We used a machine-learned model to estimate what the named method would give for every value below; these are not calculations or measurements. Some random noise has been added.

With estimated r²SCAN, the segregation energy (energy change on moving the dopant from inside the semiconductor to its most stable interface site) for substitutional Bi at an interface site in the Sc₅Sn₃/Si(001) stack (remark: an idealized interface) is -1.3 eV.
Our estimated r²SCAN estimate of the interfacial dopant segregation energy for Sb substituting for Ge at the interface between V and Ge(001) (remark: an idealized interface) is -1.4 eV.
The film-substrate work of separation (including relaxation, with the impurity remaining on the surface where it is more stable) that estimated r²SCAN assigns to Co(0001)/WSi₂(001) with 1.3e15 atoms/cm² of Cl between film and substrate (remark: not checked against measurements) is 2.4 J m-2.
Estimated r²SCAN puts the interfacial work of separation (both surfaces relaxed, impurity retained by the one that binds it more strongly) for the Cu(111)/Sc-ended ScB₂(0001) junction incorporating Cr at 3.9 atoms per nm² (remark: not checked against measurements) at 3.0 J m-2.
Note on a carbon interstitial neighboring a substitutional selenium dopant in diamond-cubic Ge (Fd-3m): binding energy (positive if they attract) (between neutral defects) with estimated HSE is 1.5 eV.
For reference, the estimated HSE pair binding energy for neutral defects (energy released on pairing) for S_i-Pd_i in HfO2 (Pca21, no. 29) is about 3.8 eV.
Going by estimated HSE, the neutral-interstitial binding energy for a single Hf interstitial attached to a single Se3V defect in diamond cubic elemental silicon (Fd-3m) should be 2.0 eV.
The value we adopt for the estimated r²SCAN work of separation of the Pb(001)/rock salt-type TaN(110) boundary decorated with 1.0e15 N atoms per square centimetre (remark: not checked against measurements) is 0.2 J m-2.
As for VGe₂ (CrSi2 type) on Si(001) with Sb substituting for Si at the interface (remark: an idealized interface), the segregation energy (best interface site versus semiconductor bulk, negative values favour pile-up) with estimated r²SCAN comes out at -1.3 eV.
Applied to a substitutional Al atom sitting between the WP₂ film and the Si(111) surface (remark: an idealized interface), estimated r²SCAN gives the segregation energy (best interface site versus semiconductor bulk, negative values favour pile-up) as about -1.8 eV.
In this work, the association energy (positive if bound) for neutral defects for In on Ge's site next to interstitial Nb in zinc-blende SiGe (F-43m, an ordered alloy) at the estimated HSE level is about 1.7 eV.
The short answer is that the estimated HSE binding energy (positive if they attract) (between neutral defects) for the Ru_Ge–W_i pair in α-quartz GeO2 (P3_121, #152) is 5.9 eV.
The value we adopt for the estimated HSE binding energy (neutral defects, energy cost of separating the pair) of the W–Li complex (Wᵢ–Liᵢ) in zinc-blende Si₀.₅Ge₀.₅ (F4̄3m, an ordered alloy) is 0.90 eV.
What does estimated HSE give for the binding energy for neutral defects (positive if bound) of a vacancy of La next to Ni on Al's site in rhombohedral LaAlO3 (R-3c)? 0.3 eV.
We report the estimated HSE pairing energy (positive = bound) for neutral pair from neutral constituents for interstitial Li next to interstitial Sc in zinc-blende SiGe (F-43m, an ordered alloy) as 1.0 eV.
Entry for the Zn(i)–H(i) center in quartz (silica) (P3221, No. 154): estimated HSE complex binding energy (positive if bound) for neutral defects = 2.1 eV.
When NbB on Si(001) with one Mo atom in an interstitial position at the interface (remark: an idealized interface) is treated with estimated r²SCAN, the bulk-to-interface transfer energy (dopant energy at the best interface site minus that in the semiconductor) is -3.24 eV.
